Surrogate-model predictions

| Compound | Theory | Remark | Result |
|---|---|---|---|
| P6/mmm YbSi2(11-21) on Cc Cu2GeSe3(010) | surrogate r²SCAN+rVV10 | this method failed a lab check: work of separation | work of interfacial separation 1.33 J/m² |
| YbHg (111)/CaF2 (111) stack | surrogate r²SCAN+rVV10 | this method failed a lab check: work of separation | work of interfacial separation 0.67 J/m² |
| Tb (0001)/Co2Al9 (001) stack | surrogate r²SCAN+rVV10 | - | work of interfacial separation 3.15 J/m² |
| Fm-3m ZrC(100) on F-43m BeS(110) | surrogate r²SCAN+rVV10 | this method failed a lab check: work of separation | work of interfacial separation 1.12 J/m² |
| CuPd (110)/B-terminated MoB2 (0001) stack | surrogate r²SCAN+rVV10 | this method has passed no lab check, and failed one on pairs that react | work of separation (WoS) 3.58 J/m² |
| Ti3AlC2 (0001)/Ba3Nb2O8 (0001) stack | surrogate r²SCAN+rVV10 | this method failed a lab check: work of separation | work of interfacial separation 0.45 J/m² |
| Sr3BiN (110)/Au2O3 (010) stack | surrogate r²SCAN+rVV10 | - | work of interfacial separation 2.62 J/m² |
| Y4C5 (100)/RbHoSe2 (0001) stack | surrogate r²SCAN+rVV10 | this method failed a lab check: work of separation | work of interfacial separation 0.39 J/m² |
| Immm Nb3B4(001) on P63/mmc PtSb(10-10) | surrogate r²SCAN+rVV10 | - | work of interfacial separation 3.02 J/m² |
| P2/c GdTaO4(001) on Cm AlGa3N4(010) [wurtzite (11-20)] | surrogate r²SCAN+rVV10 | - | work of interfacial separation 2.52 J/m² |
| Cmcm YGe3(021) on Pm-3m Ni3Ge(100) | surrogate r²SCAN+rVV10 | - | work of interfacial separation 3.81 J/m² |
| PdTe (10-10)/cubic ZrO2 (110) stack | surrogate r²SCAN+rVV10 | this method failed a lab check: work of separation | work of interfacial separation 0.44 J/m² |
| TbTe (100)/FeAl3Si2 (100) stack | surrogate r²SCAN+rVV10 | - | work of interfacial separation 1.12 J/m² |
| Cs2ZrCl6 (110)/La2O2Se (0001) stack | surrogate r²SCAN+rVV10 | - | work of interfacial separation 0.25 J/m² |
| VN (100)/TeO3 (11-20) stack | surrogate r²SCAN+rVV10 | this method failed a lab check: work of separation | work of interfacial separation 4.32 J/m² |
| ThSe (100)/TbHg (100) stack | surrogate r²SCAN+rVV10 | - | work of interfacial separation 1.69 J/m² |
| HoRh (110)/CoSi2 (111) stack | surrogate r²SCAN+rVV10 | - | work of interfacial separation 3.36 J/m² |
| NbIr (110)/HgF2 (100) stack | surrogate r²SCAN+rVV10 | this method failed a lab check: work of separation | work of interfacial separation 4.01 J/m² |
| AgMg(110) on KTaO3(110) (cubic perovskite structure) | surrogate r²SCAN+rVV10 | this method failed a lab check: a work of adhesion's change between two substrates | work of separation (WoS) 1.1 J/m² |
| Im-3m Nb(100) on P42/mnm GeO2(100) | surrogate r²SCAN+rVV10 | this method failed a lab check: work of separation | work of interfacial separation 3.91 J/m² |
| K (100)/CoSi2 (111) stack | surrogate r²SCAN+rVV10 | - | work of interfacial separation 1.36 J/m² |
| Pm-3m YbHg(110) on Fd-3m YPt2(111) | surrogate r²SCAN+rVV10 | - | work of interfacial separation 2.76 J/m² |
| YMg (110)/RuO2 (110) stack | surrogate r²SCAN+rVV10 | - | work of interfacial separation 5.76 J/m² |
| Tl (0001)/LiGaO2 (010) stack | surrogate r²SCAN+rVV10 | this method failed a lab check: a work of adhesion's change between two substrates | work of separation (WoS) 0.57 J/m² |
| Pnma NdScO3(100) on P-4m2 Si3Ge(112) [diamond structure (110)] | surrogate r²SCAN+rVV10 | - | work of interfacial separation 1.93 J/m² |
| Ru (0001)/Nb3Si2 (110) stack | surrogate r²SCAN+rVV10 | - | work of interfacial separation 5 J/m² |
| MgO (100)/MgSe2 (100) stack | surrogate r²SCAN+rVV10 | - | work of interfacial separation 0.4 J/m² |
| cubic PbTiO3 (110)/CdP2 (100) stack | surrogate r²SCAN+rVV10 | - | work of interfacial separation 0.93 J/m² |
| LaSe (100)/RuSi (100) stack | surrogate r²SCAN+rVV10 | this method failed a lab check: work of separation | work of interfacial separation 2.24 J/m² |
| Ti2C (111)/RbTmO2 (0001) stack | surrogate r²SCAN+rVV10 | this method failed a lab check: work of separation | work of interfacial separation 0.51 J/m² |
| Ta (100)/Au (110) stack | surrogate r²SCAN+rVV10 | - | work of interfacial separation 4.4 J/m² |
| DyCl3 (001)/GaGeTe (0001) stack | surrogate r²SCAN+rVV10 | - | work of interfacial separation 0.14 J/m² |